# A fitted model's guesses for real and hypothetical materials

amorphous Si/Hf-doped ZnO (13 cation % Si and 5 cation % Hf)
functional: ML-r²SCAN+rVV10
remark: a learned potential made the glass
density: 5.38 g/cm³

amorphous Sn-Zn-Ga-O (cation ratio Sn:Zn:Ga = 43:37:20)
functional: ML-r²SCAN+rVV10
remark: a learned potential made the glass
Young's modulus: 117 GPa

W2PtSe6 (No. 187), Pt vacancy (VPt)
functional: ML-r²SCAN+rVV10 with HSE06 band edges
remark: further charges may be stable
transition level above valence band (+1/0): 0.20 eV

Ca10As2S7 (No. 36), As self-interstitial (As_{i})
functional: ML-DD-RSH-CAM
remark: further charges may be stable
transition level above valence band (+1/0): 0.88 eV